{"formula": "GaPd2Ti2Sb", "sg": "I-42d, no. 122", "case": "H interstitial", "xc": "ML-r²SCAN with HSE06 band edges", "remark": "further charges may be stable", "(0/+) thermodynamic transition level below the conduction band edge [eV]": 0.06}
{"formula": "NbCu2KSe4", "sg": "Ama2, no. 40", "case": "substitutional N on the Se site", "xc": "ML-r²SCAN+rVV10 with HSE06 band edges", "remark": "further charges may be stable", "(0/+) thermodynamic transition level below the conduction band edge [eV]": 2.01}
{"formula": "Sn3P4", "sg": "P-43m, no. 215", "case": "P-on-Sn antisite", "xc": "ML-HSE06 hybrid DFT", "remark": "further charges may be stable", "(0/+) thermodynamic transition level below the conduction band edge [eV]": 0.11}
{"formula": "Be3CdS4", "sg": "P-43m, no. 215", "case": "S-on-Cd antisite", "xc": "ML-r²SCAN with HSE06 band edges", "remark": "further charges may be stable", "(0/+) thermodynamic transition level below the conduction band edge [eV]": 3.01}
{"formula": "ZnGeAsP", "sg": "Cc, no. 9", "case": "substitutional Al on the Zn site", "xc": "ML-HSE06 hybrid DFT", "remark": "further charges may be stable", "(0/+) thermodynamic transition level below the conduction band edge [eV]": 0.00}
{"formula": "SnCdAg2Se3S", "sg": "Cm, no. 8", "case": "substitutional In on the Cd site", "xc": "ML-HSE06 hybrid DFT", "remark": "further charges may be stable", "(0/+) thermodynamic transition level below the conduction band edge [eV]": 0.01}
{"formula": "AlCuOS", "sg": "Cc, no. 9", "case": "substitutional Mg on the Cu site", "xc": "ML-r²SCAN with HSE06 band edges", "remark": "further charges may be stable", "(0/+) thermodynamic transition level below the conduction band edge [eV]": 0.16}
{"formula": "CuLa3GeS7", "sg": "P63, no. 173", "case": "substitutional Zr on the La site", "xc": "ML-DD-RSH-CAM", "remark": "further charges may be stable", "(0/+) thermodynamic transition level below the conduction band edge [eV]": 0.82}
{"formula": "BiOF", "sg": "R-3, no. 148", "case": "F-on-O antisite", "xc": "ML-r²SCAN with HSE06 band edges", "remark": "further charges may be stable", "(0/+) thermodynamic transition level below the conduction band edge [eV]": 0.76}
{"formula": "TiCuNaS3", "sg": "Pnma, no. 62", "case": "Li interstitial", "xc": "ML-HSE06 hybrid DFT", "remark": "further charges may be stable", "(0/+) thermodynamic transition level below the conduction band edge [eV]": 0.09}
{"formula": "TlBi3O6", "sg": "R-3, no. 148", "case": "O self-interstitial", "xc": "ML-HSE06 hybrid DFT", "remark": "further charges may be stable", "(0/+) thermodynamic transition level below the conduction band edge [eV]": 2.06}
{"formula": "Ba2Sn", "sg": "Pnma", "case": "Gd on Ba's site", "xc": "ML-HSE06 hybrid DFT", "remark": "further charges may be stable; 4f levels left out", "(0/+) thermodynamic transition level below the conduction band edge [eV]": 0.00}
{"formula": "InZnPS", "sg": "R3m, no. 160", "case": "substitutional Sn on the In site", "xc": "ML-HSE06 hybrid DFT", "remark": "further charges may be stable", "(0/+) thermodynamic transition level below the conduction band edge [eV]": 0.01}
{"formula": "Ag2GaBS4", "sg": "I-4", "case": "Ga on Ag's site", "xc": "ML-r²SCAN+rVV10 with HSE06 band edges", "remark": "further charges may be stable", "(0/+) thermodynamic transition level below the conduction band edge [eV]": 1.42}
{"formula": "MoO3", "sg": "P21/m", "case": "interstitial O", "xc": "ML-r²SCAN+rVV10 with HSE06 band edges", "remark": "further charges may be stable", "(0/+) thermodynamic transition level below the conduction band edge [eV]": 1.67}
{"formula": "cubic Mo2HfO8", "sg": "P213, no. 198", "case": "substitutional W on the Hf site", "xc": "ML-HSE06 hybrid DFT", "remark": "further charges may be stable", "(0/+) thermodynamic transition level below the conduction band edge [eV]": 1.49}
{"formula": "ThZn2O4", "sg": "Cmmm, no. 65", "case": "H interstitial", "xc": "ML-DD-RSH-CAM", "remark": "further charges may be stable", "(0/+) thermodynamic transition level below the conduction band edge [eV]": 0.49}
{"formula": "Ga2MgGeN4", "sg": "P-1, no. 2", "case": "N vacancy", "xc": "ML-r²SCAN with HSE06 band edges", "remark": "further charges may be stable", "(0/+) thermodynamic transition level below the conduction band edge [eV]": 0.52}
{"formula": "SnCd2GeP4", "sg": "I-4, no. 82", "case": "substitutional Sb on the Sn site", "xc": "ML-r²SCAN with HSE06 band edges", "remark": "further charges may be stable", "(0/+) thermodynamic transition level below the conduction band edge [eV]": 0.13}
{"formula": "BiSnCs", "sg": "C2221, no. 20", "case": "Bi-on-Sn antisite", "xc": "ML-HSE06 hybrid DFT", "remark": "further charges may be stable", "(0/+) thermodynamic transition level below the conduction band edge [eV]": 0.18}
{"formula": "K2BaO2", "sg": "Pbcn", "case": "interstitial K", "xc": "ML-DD-RSH-CAM", "remark": "further charges may be stable", "(0/+) thermodynamic transition level below the conduction band edge [eV]": 0.41}
{"formula": "CuZn2GaSe4", "sg": "I-42m", "case": "P on Ga's site", "xc": "ML-r²SCAN with HSE06 band edges", "remark": "further charges may be stable", "(0/+) thermodynamic transition level below the conduction band edge [eV]": 0.87}
{"formula": "ZnSiP2", "sg": "I-42d, no. 122", "case": "substitutional Ti on the Zn site", "xc": "ML-HSE06 hybrid DFT", "remark": "further charges may be stable", "(0/+) thermodynamic transition level below the conduction band edge [eV]": 0.98}
{"formula": "BaTe", "sg": "Fm-3m, no. 225", "case": "H interstitial", "xc": "ML-HSE06 hybrid DFT", "remark": "further charges may be stable", "(0/+) thermodynamic transition level below the conduction band edge [eV]": 0.99}
{"formula": "ZnMgSe2", "sg": "P3m1, no. 156", "case": "substitutional Al on the Zn site", "xc": "ML-HSE06 hybrid DFT", "remark": "further charges may be stable", "(0/+) thermodynamic transition level below the conduction band edge [eV]": 0.03}
{"formula": "CdTe", "sg": "F-43m, no. 216", "case": "substitutional Ag on the Cd site", "xc": "ML-r²SCAN+rVV10 with HSE06 band edges", "remark": "further charges may be stable", "(0/+) thermodynamic transition level below the conduction band edge [eV]": 1.60}
{"formula": "Al2GeO5", "sg": "P-1", "case": "interstitial O", "xc": "ML-r²SCAN with HSE06 band edges", "remark": "further charges may be stable", "(0/+) thermodynamic transition level below the conduction band edge [eV]": 4.92}
{"formula": "CaBr2", "sg": "Pnma", "case": "interstitial Ca", "xc": "ML-r²SCAN with HSE06 band edges", "remark": "further charges may be stable", "(0/+) thermodynamic transition level below the conduction band edge [eV]": 0.79}
{"formula": "Pd3Ta2Se8", "sg": "Pbam, no. 55", "case": "substitutional F on the Se site", "xc": "ML-r²SCAN with HSE06 band edges", "remark": "further charges may be stable", "(0/+) thermodynamic transition level below the conduction band edge [eV]": 0.42}
{"formula": "Ca3Zr6V6Zn6O38", "sg": "P21/c", "case": "V vacancy", "xc": "ML-r²SCAN with HSE06 band edges", "remark": "further charges may be stable", "(0/+) thermodynamic transition level below the conduction band edge [eV]": 1.97}
{"formula": "MnV4S8", "sg": "C2/m", "case": "Mo on V's site", "xc": "ML-HSE06 hybrid DFT", "remark": "further charges may be stable", "(0/+) thermodynamic transition level below the conduction band edge [eV]": 0.27}
{"formula": "BeLiP", "sg": "P4/nmm, no. 129", "case": "substitutional Ce on the Li site", "xc": "ML-HSE06 hybrid DFT", "remark": "further charges may be stable", "(0/+) thermodynamic transition level below the conduction band edge [eV]": 0.18}